None of the values below was calculated or measured; each is a machine-learned estimate of what the named method would yield. Some random noise has been added.

Modelling the CuAu(101)/molybdenum disilicide-type tungsten disilicide (101) interface with aluminum at an areal density of 10.2 nm^-2 (remark: not checked against measurements) with ML-predicted r2SCAN, one finds that the work of separation (relaxed, with the impurity staying on whichever surface gives the lower energy) is 2.70 J m⁻².
For the work of separation after relaxation for a layer of lead(001) on a substrate of β-YF3-type yttrium fluoride (001) with 13.0 oxygen atoms per square nanometre sandwiched between them (remark: not checked against measurements), the ML-predicted r2SCAN value is 0.4 J m⁻².
Checked the ML-predicted r2SCAN interfacial work of separation for copper(111) deposited over carbon at a coverage of 0.50 ML on anti-CdI2-type tantalum hemicarbide (01-12) (remark: not checked against measurements) and got about 2.0 J m⁻².
The entry for the gallium(010)/alumina(01-12) (corundum type) junction incorporating oxygen at a coverage of 1.86 ML (remark: not checked against measurements) records the ML-predicted r2SCAN relaxed work of separation (impurity left on the energetically preferred surface) as 1.5 J m⁻².
According to ML-predicted r2SCAN, the relaxed work of separation for potassium(110) on TiAl-terminated antiperovskite-type Ti3AlC(001) with carbon at a dose of 2.9e14 cm^-2 trapped beneath the film (remark: not checked against measurements) equals 0.66 J m⁻².
According to ML-predicted r2SCAN+rVV10, the relaxed separation work (lower of the values for leaving the impurity on the film or on the substrate) for ruthenium aluminide (110) on CrB-type niobium monoboride (111) with fluorine impurities at 3.2e14 cm⁻² where the two meet (remark: this method has passed no lab check, and failed one on pairs that react) equals about 2.6 J m⁻².
At the ML-predicted r2SCAN level, the impurity-modified work of separation for the niobium(110)-on-Zr-terminated orthorhombic perovskite-type calcium zirconate (010) interface carrying a sheet density of 6.2e14 boron atoms per cm² (remark: not checked against measurements) is 1.7 J m⁻².
